Properties predicted by machine learning for known or invented materials (not simulated directly).

With ML-r²SCAN, we obtain for RuSb on a ZnS(001) substrate an interfacial energy σ of 1.0 J m⁻². With ML-r²SCAN, we obtain for ScZn<sub>12</sub> on a GaAs(110) substrate an interfacial energy σ of 0.7 J m⁻². With ML-r²SCAN, we obtain for Mo3Ge on Ge(110) an interfacial energy σ of 1.4 J m⁻². With ML-r²SCAN, we obtain for NbPd<sub>3</sub> on a CdTe(110) substrate an interfacial energy σ of 0.7 J m⁻². Calculations on VNi2 on GaAs(110) with ML-r²SCAN yield an interfacial energy σ of 1.0 J m⁻². With ML-r²SCAN, we obtain for Y on diamond(111) an interfacial energy σ of 1.8 J m⁻². Calculations on La<sub>2</sub>Sn<sub>5</sub> on an AlN(000-1) substrate with ML-r²SCAN yield an interfacial energy σ of 1.4 J m⁻². With ML-r²SCAN, we obtain for HfSi on an AlGaN<sub>2</sub>(10-10) substrate an interfacial energy σ of 1.0 J m⁻². With ML-r²SCAN, we obtain for Tl on Ge(111) an interfacial energy σ of 0.6 J m⁻². Calculations on ScIr<sub>2</sub> on a SiGe(110) substrate with ML-r²SCAN yield an interfacial energy σ of -0.2 J m⁻². Calculations on Nb3Pt on AlP(110) with ML-r²SCAN yield an interfacial energy σ of 0.9 J m⁻². With ML-r²SCAN, we obtain for Rh<sub>2</sub>Si on a GaP(110) substrate an interfacial energy σ of 0.8 J m⁻². With ML-r²SCAN, we obtain for WIr on a Si(110) substrate an interfacial energy σ of 0.1 J m⁻². With ML-r²SCAN, we obtain for Cu3Se2 on GaN(10-10) an interfacial energy σ of 1.4 J m⁻². With ML-r²SCAN, we obtain for HfZn<sub>2</sub> on a ZnO(10-10) substrate an interfacial energy σ of -0.8 J m⁻². With ML-r²SCAN, we obtain for TiCr<sub>2</sub> on a GaN(10-10) substrate an interfacial energy σ of 0.7 J m⁻². With ML-r²SCAN, we obtain for RhSi on a ZnO(0001) substrate an interfacial energy σ of 0.7 J m⁻². With ML-r²SCAN, we obtain for ScCu on a GaSb(001) substrate an interfacial energy σ of -0.5 J m⁻². With ML-r²SCAN, we obtain for WGe<sub>2</sub> on a Ge(001) substrate an interfacial energy σ of 1.2 J m⁻². With ML-r²SCAN, we obtain for Ni<sub>2</sub>Si on a ZnO(10-10) substrate an interfacial energy σ of 1.2 J m⁻². With ML-r²SCAN, we obtain for Gd<sub>3</sub>Si<sub>5</sub> on a β-Ga<sub>2</sub>O<sub>3</sub>(001) substrate an interfacial energy σ of -2.1 J m⁻². Calculations on Y<sub>5</sub>Ge<sub>3</sub> on an AlGaN<sub>2</sub>(000-1) substrate with ML-r²SCAN yield an interfacial energy σ of 0.6 J m⁻². With ML-r²SCAN, we obtain for LuSi on an InAlP<sub>2</sub>(110) substrate an interfacial energy σ of -0.2 J m⁻². With ML-r²SCAN, we obtain for RuZn<sub>3</sub> on a SiGe(001) substrate an interfacial energy σ of 0.8 J m⁻². With ML-r²SCAN, we obtain for YRh<sub>5</sub> on a 4H-SiC(000-1) substrate an interfacial energy σ of -0.5 J m⁻². Calculations on CoSi on ZnO(0001) with ML-r²SCAN yield an interfacial energy σ of 0.9 J m⁻². Calculations on Zr<sub>2</sub>Cu on a ZnTe(001) substrate with ML-r²SCAN yield an interfacial energy σ of -0.1 J m⁻². With ML-r²SCAN, we obtain for TaSi<sub>2</sub> on a 3C-SiC(110) substrate an interfacial energy σ of 2.9 J m⁻². Calculations on NbO on ZnS(001) with ML-r²SCAN yield an interfacial energy σ of -1.0 J m⁻². Calculations on Ti<sub>2</sub>Pd on a Ge(111) substrate with ML-r²SCAN yield an interfacial energy σ of 0.1 J m⁻². Calculations on IrSn2 on ZnTe(001) with ML-r²SCAN yield an interfacial energy σ of 0.9 J m⁻². Calculations on AuCu on BAs(001) with ML-r²SCAN yield an interfacial energy σ of 0.8 J m⁻².